Surrogate-model predictions

{"compound": "Pm-3m Sr3SnO(110) on F-43m InSb(110)", "method": "ML-r2SCAN+rVV10", "remark": "this method failed a lab check: work of separation", "work of separation (WoS) [J/m²]": 0.97}
{"compound": "R-3m As(0001) on I4/mcm Ta5Si3(110)", "method": "ML-r2SCAN+rVV10", "work of separation (WoS) [J/m²]": 2.44}
{"compound": "R3m BaTiO3(11-20) on P63mc GaN(11-20)", "method": "ML-r2SCAN+rVV10", "work of separation (WoS) [J/m²]": 1.15}
{"compound": "Ni3Se2 (10-11)/CuAl (001)", "method": "ML-r2SCAN+rVV10", "work of separation (WoS) [J/m²]": 1.73}
{"compound": "TiGe2 (001)/Ag3Sn (001)", "method": "ML-r2SCAN+rVV10", "work of separation (WoS) [J/m²]": 1.58}
{"compound": "Nb5N6 (10-12)/FePt (101)", "method": "ML-r2SCAN+rVV10", "work of separation (WoS) [J/m²]": 2.07}
{"compound": "Cu6Sn5 (001)/Ca (110)", "method": "ML-r2SCAN+rVV10", "work of separation (WoS) [J/m²]": 2.05}
{"compound": "TiAl (101)/baddeleyite-structured ZrO2 (−111)", "method": "ML-r2SCAN+rVV10", "remark": "this method failed a lab check: a work of adhesion's change between two substrates", "interfacial cleavage energy [J/m²]": 1.62}
{"compound": "Pt (111)/Ba3P2O8 (0001)", "method": "ML-r2SCAN+rVV10", "remark": "this method failed a lab check: work of separation", "work of separation (WoS) [J/m²]": 0.58}
{"compound": "LuRh2 (111)/TcP3 (100)", "method": "ML-r2SCAN+rVV10", "remark": "this method failed a lab check: work of separation", "work of separation (WoS) [J/m²]": 3.52}
{"compound": "R-3m TlBiS2(01-12) on I-42d ZnGeAs2(100)", "method": "ML-r2SCAN+rVV10", "work of separation (WoS) [J/m²]": 0.71}
{"compound": "Nb3Au (100)/Zr3GeO8 (001)", "method": "ML-r2SCAN+rVV10", "remark": "this method failed a lab check: work of separation", "work of separation (WoS) [J/m²]": 2.27}
{"compound": "W5Si3 (101)/MnPt (101)", "method": "ML-r2SCAN+rVV10", "work of separation (WoS) [J/m²]": 3.66}
{"compound": "ScB2 (10-11)/YbHg (110)", "method": "ML-r2SCAN+rVV10", "work of separation (WoS) [J/m²]": 2.23}
{"compound": "NaInSe2 (11-20)/RbBr (100)", "method": "ML-r2SCAN+rVV10", "work of separation (WoS) [J/m²]": 0.32}
{"compound": "V3S (100)/LaSb (100)", "method": "ML-r2SCAN+rVV10", "work of separation (WoS) [J/m²]": 2.17}